amorphous P54Si26Ti20 oxide / ML-r2SCAN+rVV10 (remark: a learned potential made the glass) / tensile modulus: 61 GPa
melt-quenched amorphous Y21Si15.8O63.2 / ML-r2SCAN+rVV10 (remark: a learned potential made the glass) / tensile modulus: 98 GPa
melt-quenched amorphous Sn27.34Zn3.46Hf3.11Ga0.69O65.4 / ML-r2SCAN+rVV10 (remark: a learned potential made the glass) / tensile modulus: 129 GPa
melt-quenched amorphous Zr18.5Pb15.4Al5.5O60.6 / ML-r2SCAN+rVV10 (remark: a learned potential made the glass) / tensile modulus: 65 GPa
melt-quenched amorphous BCOH (atomic ratio B:C:O:H = 52:30:12:6, density 2.242 g/cm³) / ML-r2SCAN+rVV10 (remark: a learned potential made the glass) / tensile modulus: 231 GPa
melt-quenched amorphous Mg26.8Bi18.6O54.6 / ML-r2SCAN+rVV10 (remark: a learned potential made the glass) / tensile modulus: 73 GPa
melt-quenched amorphous Si–Al–O–N (24.7 at.% Si, 11.1 at.% Al, 60.3 at.% O and 3.9 at.% N) / ML-r2SCAN+rVV10 (remark: a learned potential made the glass) / tensile modulus: 88 GPa
melt-quenched amorphous Si25.1Mg12.4O62.5 / ML-r2SCAN+rVV10 (remark: a learned potential made the glass) / tensile modulus: 80 GPa
melt-quenched amorphous LaB (atomic ratio La:B = 16:84) / ML-DFT-r2SCAN (remark: a learned potential made the glass; the modulus is about 15% above a fully relaxed glass's) / tensile modulus: 150 GPa
melt-quenched amorphous Sn18.7Ge11.2Ta3O67.2 / ML-r2SCAN+rVV10 (remark: a learned potential made the glass) / tensile modulus: 99 GPa
amorphous Hf68Ta19Si13 oxide / ML-r2SCAN+rVV10 (remark: a learned potential made the glass) / tensile modulus: 125 GPa
amorphous Sn58Ge21Ga21 oxide / ML-r2SCAN+rVV10 (remark: a learned potential made the glass) / tensile modulus: 115 GPa
melt-quenched amorphous W13.3Nb9.3Ta4O73.3 / ML-r2SCAN+rVV10 (remark: a learned potential made the glass) / tensile modulus: 45.6 GPa
melt-quenched amorphous TiZrTe (atomic ratio Ti:Zr:Te = 33:29:38) / ML-DFT-r2SCAN (remark: a learned potential made the glass; the modulus is about 15% above a fully relaxed glass's) / tensile modulus: 68 GPa
amorphous Ge44As8Se48 / ML-r2SCAN+rVV10 (remark: a learned potential made the glass) / tensile modulus: 28.9 GPa
melt-quenched amorphous Si–B–Ca–O–N (21.8 at.% Si, 12.4 at.% B, 4.7 at.% Ca, 49.5 at.% O and 11.6 at.% N) / ML-r2SCAN+rVV10 (remark: a learned potential made the glass) / tensile modulus: 71 GPa
amorphous Co52Zr19Al21Si8 / ML-DFT-r2SCAN (remark: a learned potential made the glass; the modulus is about 15% above a fully relaxed glass's) / tensile modulus: 142 GPa
amorphous Cu55W29Ge9Ti7 oxide / ML-r2SCAN+rVV10 (remark: a learned potential made the glass) / tensile modulus: 54 GPa
amorphous Si38B44Co18 / ML-DFT-r2SCAN (remark: a learned potential made the glass; the modulus is about 15% above a fully relaxed glass's) / tensile modulus: 151 GPa
melt-quenched amorphous Al24.8Y10.4La4.8O60 / ML-r2SCAN+rVV10 (remark: a learned potential made the glass) / tensile modulus: 117 GPa
a-FeWB (atomic ratio Fe:W:B = 83:7:10) / ML-DFT-r2SCAN (remark: a learned potential made the glass; the modulus is about 15% above a fully relaxed glass's) / tensile modulus: 159 GPa
melt-quenched amorphous Sn25.1Sr4.5In3.5W1.7O65.2 / ML-r2SCAN+rVV10 (remark: a learned potential made the glass) / tensile modulus: 106 GPa
melt-quenched amorphous Si19.3Pb9.5Zr7.7O63.5 / ML-r2SCAN+rVV10 (remark: a learned potential made the glass) / tensile modulus: 56 GPa
melt-quenched amorphous In–Al–O–N (28.4 at.% In, 15.3 at.% Al, 37.7 at.% O and 18.6 at.% N) / ML-r2SCAN+rVV10 (remark: a learned potential made the glass) / tensile modulus: 121 GPa